Surrogate-model predictions

## NaCl-type InTe(110)/TiO$_{2}$(100) (P4$_{2}$/mnm) stack
estimated r²SCAN+rVV10 results
remark: this method failed a lab check: work of separation
ideal work of separation: 0.5 J m⁻²

## hexagonal Al$_{5}$C$_{3}$N(0001)/cubic SrCl$_{2}$(111) stack
estimated r²SCAN+rVV10 results
ideal work of separation: 0.3 J m⁻²

## cubic YPd$_{3}$(100)/hexagonal close-packed Lu(10$\bar{1}$0) stack
estimated r²SCAN+rVV10 results
ideal work of separation: 4.3 J m⁻²

## TiO$_{2}$(101) (P4$_{2}$/mnm)/orthorhombic perovskite YScO$_{3}$(110) stack
estimated r²SCAN+rVV10 results
ideal work of separation: 1.9 J m⁻²

## orthorhombic NiGe(011)/cubic CoAl(111) stack
estimated r²SCAN+rVV10 results
ideal work of separation: 3.6 J m⁻²

## Mg(0001) on WSi2(001) (molybdenum disilicide structure)
estimated r²SCAN+rVV10 results
remark: this method has passed no lab check, and failed one on pairs that react
ideal work of separation: 2.1 J m⁻²

## MgCu2-type ZrW$_{2}$(111)/full-Heusler Co$_{2}$FeAl(111) stack
estimated r²SCAN+rVV10 results
ideal work of separation: 4.8 J m⁻²

## I4/mcm Ir3Si(001) on Pm-3m TbZn(100)
estimated r²SCAN+rVV10 results
ideal work of separation: 5 J m⁻²

## cubic Nb$_{3}$Pt(110)/A15 W(110) stack
estimated r²SCAN+rVV10 results
ideal work of separation: 7.3 J m⁻²

## rhombohedral MgTiO$_{3}$(01$\bar{1}$2)/triclinic HfZrO$_{4}$(001) [baddeleyite (001)] stack
estimated r²SCAN+rVV10 results
ideal work of separation: 2.7 J m⁻²

## rhombohedral PdCoO$_{2}$(01$\bar{1}$5)/rhombohedral AlF$_{3}$(10$\bar{1}$4) stack
estimated r²SCAN+rVV10 results
remark: this method failed a lab check: work of separation
ideal work of separation: 0.8 J m⁻²

## hexagonal Pt$_{2}$B(0001)/cubic C(110) stack
estimated r²SCAN+rVV10 results
remark: this method failed a lab check: work of separation
ideal work of separation: 3.4 J m⁻²